# Surrogate-model predictions for possibly hypothetical materials (not first-principles results)

LaYCuSi3 (Fmmm, No. 69) | ML-DFT (r2SCAN) | optical absorption per unit volume of a small spherical particle in water between 400 and 700 nm 13.7 μm²/μm³
Ni9Au2Ge (P4/mmm) | ML-DFT (r2SCAN) | lowest principal unscreened plasma frequency 4.16 eV
Ti2Cu4Sb2Pt3 (Immm, No. 71) | ML-DFT (r2SCAN) | second-order elastic constant C66 67.6 GPa
NaYCuWO6 (P21, No. 4) | ML-DFT (r2SCAN) | absolute infrared intensity of the most intense band 1061 km/mol
Na3ScZn9Au4 (P-43m, No. 215) | ML-DFT (r2SCAN) | interband contribution to ε_2 at 2 eV 18.4
CaRuAl4 (Pmma, No. 51) | ML-DFT (r2SCAN) | second-order elastic constant C11 140 GPa
NaN3(11-20) with a Cs(110) overlayer | ML-r²SCAN+rVV10 | shortest interatomic distance across the interface 3.10 Å
AcAsS4 (I-4, No. 82), S_As | ML-r²SCAN+rVV10 with HSE06 band edges (remark: further charges may be stable) | transition level ε(-/0) measured down from the CBM 1.45 eV
Cd2(SO4)(OH)2 (C2/c, No. 15), Pt_Cd, under the most favorable growth conditions for the defect | ML-r²SCAN with HSE06 band edges (remark: further charges may be stable) | energy of formation for net charge 0 with the electron chemical potential at the VBM 1.85 eV
Rh8Cu2Ga (C2/m, No. 12) | ML-DFT (r2SCAN) | λ × ρ_0 12.2 ×10⁻¹⁶ Ω m²
Cd4BiSb3Br15Cl5 (C2/c, No. 15) | ML-r²SCAN+rVV10 shifted to the HSE06 gap | absorption coefficient at 589 nm from direct transitions 0.0 per μm
Sr2GaSiRu2O10 (P2/c, No. 13) | ML-DFT (r2SCAN) | E(lowest non-FM order) − E(FM) -99 meV per magnetic atom
TiAg4Ga2Sn (P4/mmm, No. 123) | ML-DFT (r2SCAN) | reflectance at 633 nm 61.8 %
RuSi (ruthenium monosilicide) (P213, No. 198), T = 300 K | ML-DFT (r2SCAN) | median τ of heat-carrying phonons 14.2 ps
CaAgRhF6 (P42nm, No. 102) | ML-DFT (r2SCAN) | max. shear d coefficient 3.07 pC/N
K2MgCl4 (I4/mmm, No. 139) | ML-DD-r²SCANH with spin-orbit coupling | DD-r2SCANH minimum direct gap minus fundamental gap 0.125 eV
Ag4HgSi2S7 (Cc, No. 9), V_Si | ML-r²SCAN with HSE06 band edges (remark: further charges may be stable) | transition level ε(0/+) measured down from the CBM 1.55 eV
SrC2P2O6F6 (R-3, No. 148) | ML-r²SCAN+rVV10 shifted to the HSE06 gap | n_o(589 nm) 1.51
YPdPt (Cmcm, No. 63) | ML-DFT (r2SCAN) | wavelength of the dip in R(λ) 557 nm
RhAlN2 (I-4, No. 82) | ML-DFT (r2SCAN) | A^U 1.43
Li2ZrTiSnCl12 (P-31c, No. 163) | ML-r²SCAN+rVV10 shifted to the HSE06 gap | n_o(589 nm) 2.22
MnRu2Ga3Zn2 (R-3m) | ML-DFT (r2SCAN) | absolute DOS spin polarization at E_F 0.4 %
MoSe2(0001) with a Ti3Al(10-10) overlayer | ML-r²SCAN+rVV10 | interface dipole potential step ΔV -0.94 eV
HfZrSnSi (P-6m2, No. 187) | ML-DFT (r2SCAN) | crystal density 8.22 g/cm³
Sm2Cu2Al (P4/mbm, No. 127) | ML-DFT (r2SCAN) | volume per atom 21.1 Å^3/atom
BaBi2S6 (P-31m, No. 162), V_S | ML-r²SCAN with HSE06 band edges (remark: further charges may be stable) | transition level ε(0/+) measured down from the CBM 0.62 eV
Y2Ti6FeCoSi7 (P23, No. 195) | ML-DFT (r2SCAN) | absolute DOS spin polarization at E_F 2.3 %
La2Cu2Sn (C2/c, No. 15) | ML-DFT (r2SCAN) | lowest principal unscreened plasma frequency 1.86 eV
SnAsInO6 (P42nm, No. 102) | ML-r²SCAN shifted to the HSE06 gap | n_o(589 nm) 2.02
Ge2H6Se (P43212, No. 96) | ML-r²SCAN+rVV10 | ab-plane hole mass 2.42 m_0
AlPbO3 (P-31m, No. 162) | ML-DFT (r2SCAN) | m_e* along c 0.40 m_0
K2NpPu2Te6 (C2/m, No. 12) | ML-r²SCAN+rVV10 | volume per atom 38.8 Å^3/atom